Crystal, Space group, Functional, Remark, Result
Lu2PtAu, P-4m2, ML-DFT (r2SCAN), -, density 14.7 g/cm³
ordered K2.5Na0.5P, P63/mmc, ML-r2SCAN+rVV10, -, hole density of states mass 8.7 m_e
interface between Pt(001) and VC(110), -, ML-r2SCAN+rVV10, this method failed a lab check, work of adhesion (at most twice the metal's surface energy) 4.79 J/m²
Pd3Se4, R-3m, ML-r2SCAN+rVV10, -, cohesive energy 3.76 eV/atom